Estimated by a model fitted to DFT

{"formula": "Fm-3m ZrB12(110)/Pnma Sr3SiO(100) junction", "xc": "surrogate r2SCAN+rVV10", "remark": "this method failed a lab check: work of separation", "work of separation per unit area [J m-2]": 2.3}
{"formula": "P63/mmc Cd(0001) on P-6m2 MoP(0001)", "xc": "surrogate r2SCAN+rVV10", "work of separation per unit area [J m-2]": 2.6}
{"formula": "film of Os(0001) on YVO4(110)", "xc": "surrogate r2SCAN+rVV10", "remark": "this method failed a lab check: a work of adhesion's change between two substrates", "interface separation energy [J m-2]": 1.1}
{"formula": "P-3m1 NiTe2(0001)/Cmcm Nb2B3(010) junction", "xc": "surrogate r2SCAN+rVV10", "work of separation per unit area [J m-2]": 2.6}